Estimated by a model fitted to DFT

1. corundum (aluminum(III) oxide), La$_\text{Al}$–Re$_\text{Al}$ complex: ML-predicted HSE binding energy (positive if they attract) (Fermi level at mid-gap) 0.3 eV
2. monoclinic HfO2 [P21/c], Ba on Hf's site next to a vacancy of Hf: ML-HSE binding energy (positive if they attract) (Fermi level at the conduction band's bottom) -0.52 eV
3. diamond cubic elemental silicon, Se$_\text{Si}$–Co$_\text{i}$ complex: ML-HSE binding energy (positive if they attract) (Se_Si(0) + Co_i(+1) → Se_Si–Co_i(+1)) 0.56 eV
4. 4H-carborundum [P6$_{3}$mc], As$_\text{Si}$–Te$_\text{C}$ complex: ML-HSE binding energy (positive if they attract) (Fermi level at mid-gap) -1.22 eV
5. β-gallium sesquioxide, Li$_\text{i}$–Na$_\text{i}$ complex: ML-estimated HSE binding energy (positive if they attract) (Li_i(+1) + Na_i(+1) → Li_i–Na_i(+2)) -0.19 eV